A fitted model's guesses for materials that may not exist (not calculations).

Calculations on InMoRhPt (space group Pmmm) with ML-DFT (r2SCAN) yield a plasma frequency of 5.13 eV. Calculations on Ce3NiIr2Zn3 (space group P-62m) with ML-DFT (r2SCAN) yield a plasma frequency of 2.46 eV. Calculations on Cu5Pt4Ga (space group P4/mmm) with ML-DFT (r2SCAN) yield a plasma frequency of 6.17 eV. Calculations on Y2Ge4In3 (space group C2/m) with ML-DFT (r2SCAN) yield a plasma frequency of 3.80 eV. With ML-DFT (r2SCAN), we obtain for Cu6SiPd6Pt (space group Pmm2) a plasma frequency of 4.84 eV. With ML-DFT (r2SCAN), we obtain for Zr4Cu3Pt (space group Pm) a plasma frequency of 2.50 eV. Calculations on Fe2Rh2Pt5 (space group Fmmm) with ML-DFT (r2SCAN) yield a plasma frequency of 4.63 eV. With ML-DFT (r2SCAN), we obtain for Ca6ScGa2 (space group Immm) a plasma frequency of 1.74 eV. Calculations on Sr21Ca3Cu14Ni2 (space group I-4m2) with ML-DFT (r2SCAN) yield a plasma frequency of 2.00 eV. Calculations on Er3Mg2Zn3Sn7Ru (space group P4/nmm) with ML-DFT (r2SCAN) yield a plasma frequency of 4.18 eV. Calculations on Ta2Sn11 (space group R-3m) with ML-DFT (r2SCAN) yield a plasma frequency of 3.78 eV. Calculations on RhCuSi (space group P4/nmm) with ML-DFT (r2SCAN) yield a plasma frequency of 3.78 eV. With ML-DFT (r2SCAN), we obtain for MoNi2B4 (space group Immm) a plasma frequency of 4.05 eV. With ML-DFT (r2SCAN), we obtain for Sc4Ga6Ni2GePd (space group P2) a plasma frequency of 2.95 eV. With ML-r2SCAN, from the Fermi surface, we obtain for Ti5Ni5Te6Au4 (space group I4/mmm) an average plasma frequency of 2.15 eV. Calculations on Y2NiAu (space group P2_1/m) with ML-DFT (r2SCAN) yield a plasma frequency of 3.83 eV. With ML-DFT (r2SCAN), we obtain for Zr2Zn2Al (space group P4/mbm) a plasma frequency of 2.88 eV. With ML-DFT (r2SCAN), we obtain for Ce4Mn6Sn5Ge5 (space group Pnma) a plasma frequency of 1.33 eV. Calculations on ScNi2In4 (space group P4/mmm) with ML-DFT (r2SCAN) yield a plasma frequency of 4.49 eV. With ML-DFT (r2SCAN), we obtain for MgMnPd6 (space group Fm-3m) a plasma frequency of 4.83 eV. Calculations on Ba2Ge (space group Fm-3m) with ML-r2SCAN, from the Fermi surface yield an average plasma frequency of 0.55 eV. Calculations on Y3Pd2Rh3 (space group P-62m) with ML-DFT (r2SCAN) yield a plasma frequency of 3.46 eV. Calculations on Pr2ZrIr (space group P4/nmm) with ML-DFT (r2SCAN) yield a plasma frequency of 3.25 eV. With ML-DFT (r2SCAN), we obtain for Hf2RuGa9 (space group P4/mmm) a plasma frequency of 4.96 eV. Calculations on Fe5In (space group Cmmm) with ML-DFT (r2SCAN) yield a plasma frequency of 5.47 eV. With ML-DFT (r2SCAN), we obtain for HfAuZn (space group P-62m) a plasma frequency of 3.16 eV. Calculations on Cr8GaAsSe6 (space group Cmmm) with ML-DFT (r2SCAN) yield a plasma frequency of 2.03 eV. Calculations on PbTaS2 (space group P6_3/mmc) with ML-DFT (r2SCAN) yield a plasma frequency of 4.44 eV. Calculations on Y4Rh2Au (space group R-3m) with ML-DFT (r2SCAN) yield a plasma frequency of 4.07 eV. With ML-DFT (r2SCAN), we obtain for CaIr2Ag2B (space group P4/mmm) a plasma frequency of 4.11 eV. Calculations on Zr3Ti2Ge4 (space group C2/m) with ML-DFT (r2SCAN) yield a plasma frequency of 2.30 eV. Calculations on Co4InGeN2 (space group P-6m2) with ML-DFT (r2SCAN) yield a plasma frequency of 2.37 eV.